Machine-learning estimates for known or invented materials:

* Na3Ca2SbO6 [Fddd], (001) surface, from the bulk band edges: ML-HSE06 ionization potential 5.46 eV
* junction between In₀.₅₆₂₅Al₀.₄₃₇₅As₀.₈₇₅P₀.₁₂₅ and In₀.₆₈₇₅Al₀.₃₁₂₅As on Al₀.₉₃₇₅Ga₀.₀₆₂₅As(001): ML-HSE06 + SOC (remark: this method failed a lab check) valence band offset Ev(In₀.₅₆₂₅Al₀.₄₃₇₅As₀.₈₇₅P₀.₁₂₅) − Ev(In₀.₆₈₇₅Al₀.₃₁₂₅As) -0.19 eV
* 1L-WSSe (Se side down) supported on palladium(100): ML-r²SCAN+rVV10 unrelaxed work of separation W_sep 1.32 J/m^2
* La₆Mg₃TiC₂ [C2/m]: ML-r2SCAN estimated band gap 0.00 eV
* InGaSiTeSe [P3m1]: ML-r²SCAN+rVV10 elastic shear modulus 19.2 GPa
* TbAsO₄ [P2₁/c]: ML-r²SCAN and r²SCAN+rVV10 static dielectric constant ε0 11.5
* YThIn₂ [Fd3̄m]: ML-PBEsol + SOC intrinsic resistivity at 300 K 53 uOhm cm
* ordered Hf₀.₅Ti₀.₅Cu [P2₁/m]: ML-r2SCAN estimated band gap 0.00 eV